Ru2Co3 [I4/mmm], (101) surface
functional: ML-DFT (r2SCAN)
surface energy σ: 2.62 J/m^2

BeTe(001) with a PdGa overlayer
functional: ML-DFT (r2SCAN)
interface energy per unit area: 1.00 J/m^2

ZnO(0001) with a CuAl2 overlayer
functional: ML-r2SCAN with HSE06 band edges
remark: this method failed a lab check
φ_Bn: -0.76 eV

CuMn2O6 [P-31m]
functional: ML-DFT (r2SCAN)
B_0: 184 GPa

amorphous antimony-tellurium-sulfur (4 at.% Sb, 92 at.% Te and 4 at.% S)
functional: ML-r2SCAN+rVV10
remark: a learned potential made the glass
formation energy relative to the pure elements: 0.12 eV/atom

Mg3Cd2NiO6 [#4]
functional: ML-DFT (r2SCAN)
electron effective mass: 0.32 m_0

elemental thallium (Tl) [#229], isolated Cr solute atom
functional: ML-DFT (r2SCAN)
solution energy relative to the elemental solute: 1.20 eV

Ni2Si(100) covered by Rh(111)
functional: ML-r2SCAN+rVV10
remark: this method failed a lab check
ideal work of separation (W_sep): 4.24 J/m^2

Cs3BP2 [#14], boron interstitial (B_i)
functional: ML-r2SCAN with HSE06 band edges
remark: further charges may be stable
trap level E_t − E_v (+/0): 1.02 eV

In0.8125Ga0.1875P/InP on GaAs(110)
functional: ML-HSE06 with spin–orbit coupling
remark: this method failed a lab check
conduction band offset (InP relative to In0.8125Ga0.1875P): -0.09 eV

AgIn2AsS2 [#119], substitutional chlorine impurity at the sulfur site (ClS), growth conditions giving the lowest defect formation energy
functional: ML-r2SCAN+rVV10 with HSE06 band edges
remark: further charges may be stable
formation energy with the Fermi level at midgap: 0.39 eV

P63/mmc Hf(10-10) on P42/mnm MgSb2O6(101)
functional: ML-r2SCAN+rVV10 with HSE06 band edges
remark: this method failed a lab check
φ_Bn: -0.29 eV